Estimates for ideal, clean interfaces

{"formula": "Im-3m Mo(111) on Pm-3m ZrRh3(110)", "xc": "estimated r²SCAN+rVV10", "work of separation [J/m²]": 5.4}
{"formula": "CaSe(100) grown on cubic GeTe(111)", "xc": "estimated r²SCAN+rVV10", "work of separation [J/m²]": 0.4}